Approximate values from a learned model for real and hypothetical materials:

- Cu$_2$BeSnSe$_4$ [I$\bar{4}$2m], (112)-oriented surface: ML-DFT-r2SCAN surface energy 0.43 J/m2
- Ca$_2$CdSb$_2$ [Ibca], (011)-oriented surface: ML-DFT-r2SCAN surface energy 0.55 J/m2
- Mn$_5$In$_2$Ga$_3$Ge$_3$ [Cm], (001)-oriented surface: ML-DFT-r2SCAN surface energy 0.76 J/m2
- Zn$_2$Ga$_2$Te$_5$C$_6$ [P422], (100)-oriented surface: ML-r2SCAN+rVV10 surface energy 0.47 J/m2
- AgGeTeS$_2$ [C2/m], (100)-oriented surface: ML-r2SCAN+rVV10 surface energy 0.20 J/m2
- TiMoC$_2$ [Pmmn], (011)-oriented surface: ML-DFT-r2SCAN surface energy 2.47 J/m2
- AlZn$_{12}$Sn [P1], (100)-oriented surface: ML-DFT-r2SCAN surface energy 0.62 J/m2
- SrLi$_8$Mn$_3$V$_4$O$_{16}$ [P4$_2$/n], (310)-oriented surface: ML-r2SCAN+U surface energy 1.06 J/m2
- Sr$_2$PbAlO$_4$F [Ima2], (101)-oriented surface: ML-DFT-r2SCAN surface energy 0.88 J/m2
- GaInO$_3$ [Pnma], (201)-oriented surface: ML-DFT-r2SCAN surface energy 1.28 J/m2
- Cs$_3$Ba$_2$P [R$\bar{3}$m], (0001)-oriented surface: ML-DFT-r2SCAN surface energy 0.06 J/m2
- Ba$_2$SrIn$_2$O$_6$ [I4/mmm], (101)-oriented surface: ML-DFT-r2SCAN surface energy 0.81 J/m2
- BaSc$_2$Pt$_9$ [R$\bar{3}$m], (10$\bar{1}$4)-oriented surface: ML-DFT-r2SCAN surface energy 1.40 J/m2
- CsW2O6 [Cmmm], (100) surface: ML-DFT-r2SCAN surface energy 0.43 J/m2
- BaIn$_2$Al$_2$ [I4/mmm], (114)-oriented surface: ML-DFT-r2SCAN surface energy 0.72 J/m2
- Rb$_2$NaPaSe$_4$ [P2/m], (101)-oriented surface: ML-r2SCAN+rVV10 surface energy 0.37 J/m2
- Ga2Se5 [Cc], (010) surface: ML-DFT-r2SCAN surface energy 0.21 J/m2
- InFeO$_3$ [P6$_3$/mmc], (10$\bar{1}$0)-oriented surface: ML-DFT-r2SCAN surface energy 1.14 J/m2
- Ra(Se$_2$)$_2$ [P$\bar{1}$], (10$\bar{1}$)-oriented surface: ML-DFT-r2SCAN surface energy 0.22 J/m2
- RbMnP$_3$O$_9$ [Cmcm], (110)-oriented surface: ML-DFT-r2SCAN surface energy 0.52 J/m2
- Ag$_2$IrCu$_3$ [R$\bar{3}$m], (11$\bar{2}$0)-oriented surface: ML-DFT-r2SCAN surface energy 1.54 J/m2
- Hg2CdO2 [R-3c], (10-11) surface: ML-DFT-r2SCAN surface energy 0.46 J/m2
- BaRh$_2$As$_2$ [C2/c], (110)-oriented surface: ML-r2SCAN+rVV10 surface energy 0.97 J/m2
- Ra2Zr6N9 [P-3], (0001) surface: ML-DFT-r2SCAN surface energy 0.33 J/m2
- La$_2$Al$_3$Si [Pmm2], (210)-oriented surface: ML-DFT-r2SCAN surface energy 1.08 J/m2
- CuNbTe2 [I-42d], (213) surface: ML-r2SCAN+rVV10 surface energy 0.45 J/m2
- Zn$_2$PdF$_6$ [P4$_2$/mnm], (211)-oriented surface: ML-DFT-r2SCAN surface energy 0.68 J/m2
- Th4Ti4Fe2Ge3C3 [I4/mmm], (001) surface: ML-DFT-r2SCAN surface energy 1.17 J/m2
- Rb$_2$Bi$_4$S$_7$ [C2/c], (100)-oriented surface: ML-r2SCAN+rVV10 surface energy 0.33 J/m2
- Rb$_3$B$_6$O$_{10}$Br [R3m], (11$\bar{2}$3)-oriented surface: ML-DFT-r2SCAN surface energy 0.69 J/m2
- NaCuZrS$_3$ [Cmcm], (001)-oriented surface: ML-DFT-r2SCAN surface energy 0.48 J/m2
- Ag$_8$Fe$_3$CoSc$_4$F$_{28}$ [P$\bar{1}$], (101)-oriented surface: ML-DFT-r2SCAN surface energy 0.46 J/m2